Machine-learning estimates, not calculations

Al(111) on Ga2O3(11−20) (corundum structure) by ML-estimated r2SCAN+rVV10 (remark: this method failed a lab check: a work of adhesion's change between two substrates) -> work of separation 1.83 J/m2
Pm-3m TiTc(111) on Fd-3m LaNi2(100) by ML-estimated r2SCAN+rVV10 -> work of separation 3.65 J/m2
cubic MgAu(100)/trirutile MgSb₂O₆(100) by ML-estimated r2SCAN+rVV10 (remark: this method failed a lab check: work of separation) -> work of separation 2.91 J/m2
F-43m SiC(111)B on Fm-3m Cs2GeF6(111) by ML-estimated r2SCAN+rVV10 -> work of separation 0.81 J/m2
Ce(001) on a Sr-terminated SrHfO₃(101) substrate by ML-estimated r2SCAN+rVV10 (remark: this method failed a lab check: a work of adhesion's change between two substrates) -> work of separation 1.27 J/m2
P-31c Ti6O(0001) on P6/mmm YCu5(0001) by ML-estimated r2SCAN+rVV10 -> work of separation 4.34 J/m2
tetragonal Hf₃Te₂(001)/orthorhombic YCuS₂(100) by ML-estimated r2SCAN+rVV10 (remark: this method failed a lab check: work of separation) -> work of separation 0.3 J/m2
Fm-3m Au(111) on P213 RhSi(100) by ML-estimated r2SCAN+rVV10 -> work of separation 2.26 J/m2
Imm2 Cu2SnTe3(101) on P-6m2 MoP(0001) by ML-estimated r2SCAN+rVV10 -> work of separation 2.83 J/m2
tetragonal MnIr(110)/rutile IrO₂(110) by ML-estimated r2SCAN+rVV10 -> work of separation 3.47 J/m2
fcc Rh(111)/rutile IrO₂(110) by ML-estimated r2SCAN+rVV10 -> work of separation 2.54 J/m2
trigonal MgO₂H₂(0001)/cubic GaSb(111)A by ML-estimated r2SCAN+rVV10 -> work of separation 0.28 J/m2
Pbcn W2C(111) on Fm-3m Rb2SnCl6(100) by ML-estimated r2SCAN+rVV10 (remark: this method failed a lab check: work of separation) -> work of separation 0.68 J/m2
Fd-3m ZrMo2(111) on I4/mcm CsN3(110) by ML-estimated r2SCAN+rVV10 (remark: this method failed a lab check: work of separation) -> work of separation 0.95 J/m2
hexagonal Ti₅Si₃(101̄1)/orthorhombic Pd₃B(001) by ML-estimated r2SCAN+rVV10 -> work of separation 3.82 J/m2
rhombohedral Ba₃Nb₂O₈(0001)/perovskite SrBiO₃(011) by ML-estimated r2SCAN+rVV10 -> work of separation 1.05 J/m2